Surrogate-model predictions

Formula & System & Theory & Remark & Result \\
\hline
2H-AlN & nearest-neighbor pair of a Fe interstitial and a La_Al substitution & surrogate HSE06 & shallow levels aren't counted & transition level above valence band (+1/0) 3.43 eV \\
β-Si3N4 & C on Si's site next to Zr on Si's site & ML-estimated HSE06 & shallow levels aren't counted & thermodynamic charge transition level (+1/0) from the valence band 0.74 eV \\